Neither calculated nor measured, every value below is a machine-learned model's estimate of what the named method would find. Some random noise has been added.

For a defect pair in germanium with Co on a host lattice site next to N on the Ge sublattice, the ML-HSE06 neutral-pair binding energy (positive when the pair is more stable than its separate neutral parts) is 1.6 eV.
ML-HSE06 puts the trap binding energy (last interstitial only, all species neutral, positive if trapped) for Si (Fd-3m) containing the W_i defect attached to a vacant site bordered by four Zn in substitutional positions at 1.8 eV.
Note on the Se_Si substitutional defect sitting between the PtTe2 film and the Si(110) surface (remark: an idealized interface): interfacial dopant segregation energy with ML-r2SCAN is about -1.59 eV.
Entry for the Cd-on-Si substitution in the first coordination shell of a single Au interstitial in SiGe (F-43m): ML-HSE06 binding energy (neutral pair relative to its separate neutral parts, positive if bound) = 1.2 eV.
When a film of RuAl(110) on WC-ended ζ-Fe2N-type W2C(110) with 2.5e14 N atoms per square centimetre at the interface (remark: not checked against measurements) is treated with ML-r2SCAN, the relaxed interfacial work of separation is 3.47 J/m².
For W substituting for Si adjacent to Na at an interstitial site in silicon, the neutral binding energy (referenced to the two isolated neutral defects, positive if pairing is favoured) at the ML-HSE06 level of theory is 1.0 eV.
For the pair binding strength (energy by which the neutral pair lies below its separate neutral constituents) of substitutional Pd on the Al site in the first coordination shell of a single Cu atom replacing Al in α-Al2O3, ML-HSE06 yields about 1.3 eV.
For the Pd(111)/WO3(010) (monoclinic tungsten trioxide structure) interface after the addition of F at 0.82 monolayer coverage (remark: this method failed a lab check: a work of adhesion's change between two substrates), the relaxed work of adhesion at the ML-r2SCAN+rVV10 level of theory is 0.38 J/m².
Q: What is the ML-r2SCAN+rVV10 film-substrate work of separation (including relaxation, with the impurity remaining on the surface where it is more stable) for the Sn(100)/AlF3(01-12) (rhombohedral trifluoride structure) stack with 7.3 Mn atoms per square nanometre between the layers (remark: this method failed a lab check: a work of adhesion's change between two substrates)? A: 0.3 J/m².
The ML-HSE06 functional places the neutral binding energy (referenced to the two isolated neutral defects, positive if pairing is favoured) for interstitial W paired with S substituting for O at nearest-neighbour distance in SnO2 (P42/mnm) at 0.1 eV.
Question: For the nearest-neighbour configuration of Ni on the Ge sublattice and substitutional Br on the O site in quartz-type GeO2, what is the pair dissociation energy (energy needed to split the neutral pair into isolated neutral defects) in ML-HSE06? Answer: 4.52 eV.
